Surrogate-model predictions

Formula & System & Method & Remark & (3+/2+) charge transition level above the VBM [eV] \\
\hline
monoclinic hafnium oxide & (Cu$_{i}$–K$_{Hf}$) defect complex & ML-predicted HSE06 & shallow levels aren't counted & 0.34 \\